ML-DFT-r2SCAN gives Nb₂O₅ [C2/c, monoclinic] (evaluated at temperature T = 300 K) a lattice heat conductivity of 7.1 W/m·K.

ML-r2SCAN+rVV10 predicts that K₂S₇Sb₄ [C2/c, monoclinic] (evaluated at temperature T = 300 K) has a lattice heat conductivity of 0.68 W/m·K.

ML-r2SCAN+rVV10 gives BaSnTe₂ [Pm, monoclinic] (evaluated at temperature T = 300 K) a lattice heat conductivity of 1.88 W/m·K.

ML-DFT-r2SCAN predicts that Na3Ta3O6(BO3)2 [P-62m] (at 300 K) has a lattice heat conductivity of 2.05 W/m·K.